Machine-learning estimates for known or invented materials (not simulated directly):

ScHf3Sb2 (space group P4mm), (001)-oriented surface / ML-r2SCAN / surface energy per unit area 0.92 J m⁻²
P63/mmc Zr(10-11) on Fm-3m YP(100) / ML-r²SCAN+rVV10 (remark: this method failed a lab check) / interfacial work of separation 2.34 J m⁻²